Estimates for ideal, clean interfaces

ML-predicted r2SCAN+rVV10 gives the LaTe(100)/Si(110) interface (remark: this method failed a lab check: work of separation) an interfacial work of separation of 1.7 J/m².
ML-predicted r2SCAN+rVV10 predicts that the RuGe(100)/Ca₃PN(100) interface has an interfacial work of separation of 2.1 J/m².
ML-predicted r2SCAN+rVV10 gives the KErTe₂(0001)/CaCd₂As₂(0001) interface an interfacial work of separation of 0.4 J/m².
ML-predicted r2SCAN+rVV10 gives P63/mmc V2AlC(0001) on I4/mmm Bi2O2Se(103) (remark: this method failed a lab check: work of separation) an interfacial work of separation of 3.4 J/m².
ML-predicted r2SCAN+rVV10 gives the Tm(101̄0)/IrGe(011) interface an interfacial work of separation of 4.3 J/m².
ML-predicted r2SCAN+rVV10 predicts that the Ta₂Ni(110)/Cu₂CdGeSe₄(001) interface (remark: this method failed a lab check: work of separation) has an interfacial work of separation of 2.9 J/m².
ML-predicted r2SCAN+rVV10 predicts that the BaTe₂(112)/RbPrSe₂(101̄1) interface has an interfacial work of separation of 0.4 J/m².
ML-predicted r2SCAN+rVV10 gives P3121 GaAsO4(01-12) on Pnma ScAlO3(100) an interfacial work of separation of 1.8 J/m².